Estimated by a model fitted to DFT

the WO<sub>3</sub>(010)–Ba(110) interface was studied in ML-predicted r2SCAN+rVV10 (remark: this method failed a lab check: a work of adhesion's change between two substrates), where its interface separation energy equals 2.67 J m-2. Within ML-predicted r2SCAN+rVV10, a Pd<sub>3</sub>Sn(111)/ScAl<sub>3</sub>(100) junction is found to have a work of separation per unit area of 3.23 J m-2. a NbIr(110)/CaGe<sub>2</sub>O<sub>5</sub>(10-1) junction was studied in ML-predicted r2SCAN+rVV10 (remark: this method failed a lab check: work of separation), where its work of separation per unit area equals 2.59 J m-2. Within ML-predicted r2SCAN+rVV10, a hexagonal La(0001)/BaF<sub>2</sub>(111) junction (remark: this method failed a lab check: work of separation) is found to have a work of separation per unit area of 0.64 J m-2. Within ML-predicted r2SCAN+rVV10, P63/mmc Tm(10-11) on P6/mmm YGa2(0001) is found to have a work of separation per unit area of 2.82 J m-2. a V<sub>3</sub>B<sub>4</sub>(110)/VTc(100) junction was studied in ML-predicted r2SCAN+rVV10, where its work of separation per unit area equals 5.55 J m-2. Within ML-predicted r2SCAN+rVV10, a NdPt<sub>2</sub>(111)/YH<sub>2</sub>(111) junction is found to have a work of separation per unit area of 2.03 J m-2. Pm-3m ZrRh3(100) on Cmcm Sr2Ta2O7(010) was studied in ML-predicted r2SCAN+rVV10 (remark: this method failed a lab check: work of separation), where its work of separation per unit area equals 1.45 J m-2. a CoGa<sub>3</sub>(100)/BaAu<sub>2</sub>P<sub>4</sub>(011) junction was studied in ML-predicted r2SCAN+rVV10 (remark: this method failed a lab check: work of separation), where its work of separation per unit area equals 1.69 J m-2. Pnma NiSi(001) on I4/mmm HfH2(112) was studied in ML-predicted r2SCAN+rVV10, where its work of separation per unit area equals 3.68 J m-2. Pnma Cr3C2(100) on Fm-3m Au(100) was studied in ML-predicted r2SCAN+rVV10, where its work of separation per unit area equals 3.31 J m-2. Within ML-predicted r2SCAN+rVV10, Fm-3m InTe(100) on P6/mmm TaB2(0001) is found to have a work of separation per unit area of 2.43 J m-2. Within ML-predicted r2SCAN+rVV10, a hexagonal NbN(10-10)/hexagonal Co(10-10) junction is found to have a work of separation per unit area of 2.8 J m-2. a Dy(0001)/RbHoS<sub>2</sub>(10-11) junction was studied in ML-predicted r2SCAN+rVV10 (remark: this method failed a lab check: work of separation), where its work of separation per unit area equals 1.29 J m-2. Within ML-predicted r2SCAN+rVV10, Fd-3m LaRu2(100) on Fd-3m Si(100) (remark: this method failed a lab check: work of separation) is found to have a work of separation per unit area of 3.48 J m-2. a Ta(110)/ZnAs(001) junction was studied in ML-predicted r2SCAN+rVV10 (remark: this method failed a lab check: work of separation), where its work of separation per unit area equals 2.68 J m-2.